Machine-learning estimates for possibly hypothetical materials (not first-principles results)

InGaBeTe4 (I-4); ML-DFT (r2SCAN); ε_∞ (r2SCAN): 9
CaCo3O13P3 (P21/m); ML-r²SCAN+U and HSE06; high-frequency relative permittivity: 3.8
Ag20Hf7Ba7Se2S29 (P1); ML-hybrid DFT (HSE06); high-frequency relative permittivity: 6.0
CaHfO2(O2) (P63mc); ML-r²SCAN and HSE06; high-frequency relative permittivity: 3.4
Rb2FrI3 (P-3m1); ML-hybrid DFT (HSE06); high-frequency relative permittivity: 2.8
C17H14CuN5S (P-1); ML-DFT (r2SCAN); ε_∞ (r2SCAN): 3.4
Nd2GeB2O8 (Pbcn); ML-HSE06, on the structure from r²SCAN; ion-clamped dielectric constant from the HSE06 hybrid functional: 3.4
Ca2SiO4 (Fd-3m); ML-hybrid DFT (HSE06); high-frequency relative permittivity: 3.0
PbCrLaLi2S6 (P1); ML-DFT (r2SCAN); ε_∞ (r2SCAN): 8
Fe3RaGe4F24 (R3); ML-hybrid DFT (HSE06); high-frequency relative permittivity: 2.1
Sr5Ca5Te12Pb2 (P-1); ML-DFT (r2SCAN); high-frequency relative permittivity: 6.7
CoRa4SbO8 (Cmmm); ML-hybrid DFT (HSE06); high-frequency relative permittivity: 4.3
BeHgS2 (I-42d); ML-DFT (r2SCAN); high-frequency relative permittivity: 6.6
HfGe2O6 (P42/mnm); ML-r²SCANh; high-frequency relative permittivity: 4.1
K3NS2O6·H2O (P-1); ML-r²SCAN+U and HSE06; high-frequency relative permittivity: 2.2
AlFeCu2O5 (Pna21); ML-r²SCAN+U and HSE06; high-frequency relative permittivity: 4.5
K2BiNpS4 (P2/m); ML-r²SCAN and r²SCAN+rVV10; high-frequency relative permittivity: 6.0
Ga3Mg9K6Se4S12 (P-1); ML-DFT (r2SCAN); ε_∞ (r2SCAN): 3.9
In4Ge4Sn4AsP3 (Cm); ML-DFT (r2SCAN); high-frequency relative permittivity: 15
Cd4TeSe3 (P-43m); ML-r²SCAN and r²SCAN+rVV10; high-frequency relative permittivity: 6.9
Mo6CdAl4P4S16 (Cm); ML-DFT (r2SCAN); ε_∞ (r2SCAN): 8
ZnSiS3O12 (R3c); ML-hybrid DFT (HSE06); high-frequency relative permittivity: 2.4
SnZnLi2O4 (I-4m2); ML-PBEsol+U; high-frequency relative permittivity: 4.2
PdP2O7 (P-1); ML-hybrid DFT (HSE06); high-frequency relative permittivity: 3.9
Ga10PdSr3O20 (C2/m); ML-hybrid DFT (HSE06); high-frequency relative permittivity: 3.5
TiZnNa2Se4 (I-42m); ML-HSE06, on the structure from r²SCAN+rVV10; ion-clamped dielectric constant from the HSE06 hybrid functional: 5.7
WBi2PuCe2O18 (P21); ML-HSE06, on the structure from r²SCAN+U; high-frequency relative permittivity: 4.5
SnGeWSe4 (P3m1); ML-r²SCAN and r²SCAN+rVV10; high-frequency relative permittivity: 14
YOI (P4/nmm); ML-r²SCAN0; high-frequency relative permittivity: 4.1
SnZrCa6O10 (P-3m1); ML-DFT (r2SCAN); high-frequency relative permittivity: 3.6
CoScO3 perovskite; ML-hybrid DFT (HSE06); high-frequency relative permittivity: 6.0
MnBaAsF (P4/nmm); ML-hybrid DFT (HSE06); high-frequency relative permittivity: 6.1